Estimates, from a fitted model

Columns: ML-estimated Vickers hardness [GPa]; ML-estimated formation enthalpy [eV/atom]; ML-estimated tensile modulus [GPa]
CdCu2Sn0.12Ge0.88Se4 (I-4): 2.4, -0.42, 63
Ag3As: 1.5, 0.03, 65
Nb3.31Co9.69: 7.5, -0.16, 265
Sr2Co16.3Ti0.7 (R-3m): 4.3, -0.01, 149
Mo5Ni (F-43m): 8.0, 0.01, 293
Pt2.699Ir0.012Fe0.3Ni0.962Cu0.027: 2.5, -0.11, 222
BeCd3Se4: 1.5, -0.73, 55
K2O7Sb2Yb2: 4.3, -2.5, 76
V1.4Al2.6 (Pm-3n): 5.3, -0.25, 198
CaCu6: 3.3, -0.08, 105
CeMoSi3: 8, -0.64, 196
S3Tl2: 0.63, -0.24, 26.1
Al2GdMn2: 5.0, -0.36, 132
Ru0.9Rh0.1: 3.7, 0.00, 468
Se0.88O0.12: 1.0, -0.10, 23.5
Ga2S7Sn2: 2.2, -0.66, 40.5
LiSiTb: 4.6, -0.64, 116
N2.2Ni2Sn0.8: 8, -0.01, 189
RuTaTe4: 2.1, -0.37, 59
Ag0.02Pt0.98: 0.76, 0.03, 171
AuFe2: 2.9, 0.08, 139
HfCu5Sn1.98Ga0.02: 4.2, -0.20, 135
CoCuGd: 4.1, -0.20, 87
Ni0.02Pt0.98Sb0.57Bi1.35: 5.0, -0.36, 107